Values estimated by a neural network for real and hypothetical materials (not first-principles results).

Crystal; Symmetry; Method; Static dielectric constant
Ag2ZnSiS4; Pc, #7; ML-HSE06 hybrid DFT; 8.1
Ba3Ge2; P4_32_12, #96; ML-r2SCAN meta-GGA; 32.8
HgAl2O(BO3)2; R32, #155; ML-r²SCAN0; 5.50
Mo3RuW2Se4O8; Cmc21; ML-r²SCAN and r²SCAN+rVV10; 12.8
C6H8BrN; Pnma; ML-r²SCAN and r²SCAN+rVV10; 4.10
Mg5Si5Sb2As3P5; C2/c; ML-r²SCAN and r²SCAN+rVV10; 11.5
Co3BO6; Pnma; ML-r²SCAN+U and HSE06; 9.2
Ba2MgSi2S7; P-42_1m, #113; ML-r2SCAN meta-GGA; 8.1
cubic Rb2MnF6; -; ML-r²SCAN+U and HSE06; 4.65
Ce4Mn4Po3S9; R-3, #148; ML-r²SCAN+U, with HSE06's ε∞; 18.8
BaZnPtTe3; Pmc2_1, #26; ML-r2SCAN meta-GGA; 14.8
MnCr3Cd4Sn3P9O39; R-3, #148; ML-r²SCAN+U and HSE06; 9.7
PaNb3O8F4; I-43m, #217; ML-r2SCAN meta-GGA; 31.9
Sr4MgBi2Si3O14; P2, #3; ML-r2SCAN meta-GGA; 13.7
CsTbMo2O8; P4_2/nnm, #134; ML-r2SCAN meta-GGA; 9.0
Li2V3O8; C2/m, #12; ML-r²SCAN+U, with HSE06's ε∞; 28.4
MoSb4O12; I4/mmm, #139; ML-r²SCAN+U and HSE06; 12.7
Bi3AsSe6; P2_1/m, #11; ML-r²SCAN and r²SCAN+rVV10; 58.1
MgZn3Si4P8; P1, #1; ML-HSEsol; 10.3
SnTi3O7; P-4m2; ML-r²SCANh; 62.1
BaTaVO6; P-1; ML-r²SCANh; 16.0
Si16C17; P31m, #157; ML-r2SCAN meta-GGA; 9.6
Ca2PtRhO6; C2, #5; ML-r²SCAN and HSE06; 13.3
AgLiAl2S4; I-42m, #121; ML-r2SCAN meta-GGA; 7.0
ScGa(PO4)2; I-4m2, #119; ML-r2SCAN meta-GGA; 11.8
Ba2SrBi2; Cmc2_1, #36; ML-r²SCAN and r²SCAN+rVV10; 15.3
Li11FeW7O28; Cm, #8; ML-r²SCAN+U and HSE06; 9.0
Ba7Ca8Co8SnF48; Cmc2_1, #36; ML-r²SCAN+U and HSE06; 9.6
Ca3(GaO3)2; Pnnm; ML-r²SCAN+U and HSE06; 12.3
CuMg31O32; Pm-3m; ML-r2SCAN meta-GGA; 9.8
BaCaMgSb2; Cmc2_1, #36; ML-r²SCAN and r²SCAN+rVV10; 16.3
Sr2Sn3O8; P6_3mc, #186; ML-r2SCAN meta-GGA; 9.2